Estimates, from a fitted model

The room-temperature ML-estimated bulk modulus in Sb5.46Te1.54Mo3 is 110 GPa.

The room-temperature ML-estimated bulk modulus in EuPd3B0.24Si0.08 is 117 GPa.

The room-temperature ML-estimated bulk modulus in Re2Sb (space group P63/mmc, No. 194) is 242 GPa.

The room-temperature ML-estimated bulk modulus in BMnSi is 176 GPa.

The room-temperature ML-estimated bulk modulus in GeSmTb is 63 GPa.

The room-temperature ML-estimated bulk modulus in Ca3LiNbO6 is 96 GPa.

The room-temperature ML-estimated bulk modulus in NbPrTaTi is 79 GPa.

The room-temperature ML-estimated bulk modulus in PrIr0.04Ni3.96Si12 (space group Im-3, No. 204) is 145 GPa.